Estimated by a model fitted to DFT

| Crystal | Method | Remark | Work of separation W_sep [J/m^2] |
|---|---|---|---|
| Cu15Si4(100)/MgAu(100) stack | surrogate r2SCAN+rVV10 | - | 2.44 |
| Pm-3m SmRh(111) on R-3m PtCoO2(0001) | surrogate r2SCAN+rVV10 | - | 5.09 |
| Ir2Si(100)/Si(110) stack | surrogate r2SCAN+rVV10 | this method failed a lab check: work of separation | 4.57 |
| hexagonal NbN(10-11)/CdTe(110) stack | surrogate r2SCAN+rVV10 | this method failed a lab check: work of separation | 1.85 |
| LaRh2(100)/LaRu2(100) stack | surrogate r2SCAN+rVV10 | - | 3.72 |
| Na3P(0001)/AlSb(111)A stack | surrogate r2SCAN+rVV10 | - | 1.02 |
| Fm-3m Au(111) on P6/mmm YbSi2(10-11) | surrogate r2SCAN+rVV10 | - | 2.08 |
| CoGa(110)/YSF(10-10) stack | surrogate r2SCAN+rVV10 | this method failed a lab check: work of separation | 0.68 |